Output of a DFT surrogate for real and hypothetical materials (not calculations).

ML-r²SCAN+rVV10 predicts that the Na-Rb-K-Bi compound NaRb3K2Bi2 (space group P3m1, No. 156) has an electron band mass of 0.114 mₑ. ML-r²SCAN+rVV10 gives K3Ba2US6 (potassium barium uranium sulfide) (space group P-42m, No. 111) an electron band mass of 7.5 mₑ. ML-r²SCAN predicts that LuInO3 (lutetium indium oxide) (space group R3c, No. 161) has an electron band mass of 0.35 mₑ. ML-r²SCAN+rVV10 predicts that KPdZrF7 (potassium palladium zirconium fluoride) (space group Pnna, No. 52) has an electron band mass of 31 mₑ. ML-r²SCAN predicts that KY(BH4)4 (potassium yttrium borohydride) (space group I4_1/a, No. 88) has an electron band mass of 2.9 mₑ. ML-r²SCAN+U gives MgZn2Fe3F15 (space group P-1) an electron band mass of 40 mₑ. ML-r²SCAN predicts that YNb3(PO4)6 (space group R3, No. 146) has an electron band mass of 7.8 mₑ. ML-r²SCAN+rVV10 gives C2H8AuBrN4S2 (space group C2/c, No. 15) an electron band mass of 1.46 mₑ.